Please note that all values here are machine-learned estimates of the indicated method's results, not actual calculations or measurements. Some random noise has been added.

With the ML-estimated HSE06 functional, the binding energy (neutral pair relative to its separate neutral parts, positive if bound) for interstitial S directly beside the Se_Te substitutional defect in ZnTe (F-43m) works out to about 0.71 eV.
Entry for the Al(111)/Li2O(111) (antifluorite structure) junction incorporating an amount of B equivalent to 1 ML (remark: this method failed a lab check: a work of adhesion's change between two substrates): ML-estimated r2SCAN+rVV10 relaxed work of separation (cost per unit area of detaching the film, with the impurity on the more favourable face) = about 1.2 J/m².
Checked the ML-estimated HSE06 trap binding energy (last interstitial only, all species neutral, positive if trapped) for the defect in Ge made by adding one Mo atom in an interstitial position to a monovacancy with one Sb substituted in its first shell and got 2.9 eV.
Density functional theory with ML-estimated r2SCAN puts the best-site segregation energy for the Co_i defect sitting between the Ni3Ge film and the Si(110) surface (remark: an idealized interface) at about -2.1 eV.
The ML-estimated r2SCAN result for the relaxed separation energy per unit area of Ru(0001)/β-silicon nitride-type Si3N4(10-10) with Cl at 0.57 monolayer coverage between film and substrate (remark: not checked against measurements) is 0.5 J/m².
For reference, the ML-estimated HSE06 neutral-state binding energy for a complex of the Sn-on-Mg substitution and one Pd atom in place of a host Mg atom at nearest-neighbour separation in rock-salt MgO is 2.4 eV.
Applied to a single N interstitial in the interfacial region of TiN/Ge(110) (remark: an idealized interface), ML-estimated r2SCAN gives the interface segregation energy as -2.9 eV.
For the Ti_i defect with the Fe interstitial as its nearest neighbour in GeO2 (P42/mnm), we find the ML-estimated HSE06 pair binding energy (neutral charge states, negative if unbound) to be 0.28 eV.
Modelling a substitutional Co atom next to W occupying one Ge site in germanium with ML-estimated HSE06, one finds that the binding energy (cost of moving the two defects far apart, all species neutral) is about 1.3 eV.
Evaluating the relaxed separation work (lower of the values for leaving the impurity on the film or on the substrate) for Ca(111) on N-ended Ta2N(11-21) (ε-Fe2N structure) with 4.9 atoms of N per square nanometre trapped beneath the film (remark: this method has passed no lab check, and failed one on pairs that react) with ML-estimated r2SCAN+rVV10 gives 1.4 J/m2.
Our ML-estimated r2SCAN estimate of the work of separation (relaxed, with the impurity staying on whichever surface gives the lower energy) for the TiN(001)-on-quartz-type SiO2(0001) interface carrying N at 10.7 atoms per nm² (remark: not checked against measurements) is 0.1 J/m².
Result for the VCoSi/Si(111) heterointerface hosting a single Sn atom replacing Si (remark: an idealized interface), ML-estimated r2SCAN level, segregation energy per dopant atom: 0.1 eV.
The ML-estimated r2SCAN number for the minimum segregation energy (interface minus semiconductor interior, at the most favourable site) of an extra Ru atom between lattice sites where Tm meets SiGe(001) (remark: an idealized interface) is about -2.21 eV.
The binding energy (separated minus paired, all defects neutral) for the Zr interstitial as a nearest neighbour of one O atom in place of a host As atom in zinc-blende GaAs, according to ML-estimated HSE06, is 1.2 eV.
For reference, the ML-estimated HSE06 binding energy (separated minus paired, all defects neutral) for a complex of one F atom in place of a host O atom and an interstitial Ru atom at nearest-neighbour separation in rutile SnO2 is 0.1 eV.
If you need the relaxed separation work (lower of the values for leaving the impurity on the film or on the substrate) for a film of Mo(110) on LaOCl(001) (matlockite structure) with O at an areal density of 2.4 nm^-2 at the interface (remark: this method failed a lab check: a work of adhesion's change between two substrates), ML-estimated r2SCAN+rVV10 gives 1.06 J/m2.
